Estimated by a model fitted to DFT

Formula & Method & Remark & Work of separation [J/m²] \\
\hline
orthorhombic IrGe(101) on tetragonal CoSn2(110) & surrogate r2SCAN+rVV10 & - & 2.23 \\
Pnma PtSi(101) on P63/mmc Ti2GaN(0001) & surrogate r2SCAN+rVV10 & - & 4.6 \\
orthorhombic Nb5B6(010) on orthorhombic ThSe2(100) & surrogate r2SCAN+rVV10 & this method failed a lab check: work of separation & 2.1 \\
β′-NbRu(110) on hexagonal Ho(10-10) & surrogate r2SCAN+rVV10 & - & 3.56 \\
B2 YAg(100) on perovskite YScO3(100) & surrogate r2SCAN+rVV10 & this method failed a lab check: work of separation & 1.84 \\
rock-salt HoAs(100) on hexagonal Hf3Al3C5(0001) & surrogate r2SCAN+rVV10 & - & 1.81 \\
TaN(10-10) [P-62m] on fcc Cu(111) & surrogate r2SCAN+rVV10 & - & 3.26 \\
hexagonal Mg(10-11) on cubic PdCu3(110) & surrogate r2SCAN+rVV10 & - & 2.84 \\
MAX-phase Ti2AlN(0001) on orthorhombic MgB7(001) & surrogate r2SCAN+rVV10 & this method failed a lab check: work of separation & 4.02 \\
hexagonal Re(0001) on monoclinic TiO(201) & surrogate r2SCAN+rVV10 & - & 3.25 \\
orthorhombic V3B4(001) on tetragonal Sr3SiO5(101) & surrogate r2SCAN+rVV10 & this method failed a lab check: work of separation & 1.67 \\
Pm-3m HoHg(111) on P-3m1 La2O3(0001) & surrogate r2SCAN+rVV10 & this method failed a lab check: work of separation & 1.44 \\